Crystal; Space group; Case; Functional; Result
monoclinic thallium magnesium tin telluride Tl2MgSnTe4; P2/m; -; ML-r2SCAN+rVV10; formation energy from the elements -0.46 eV/atom
cubic intermetallic Ta5Mn4Fe4Cu3; Pa-3; (511) surface plane; ML-DFT (r2SCAN); adsorption energy of CO calculated with the r²SCAN functional -2.63 eV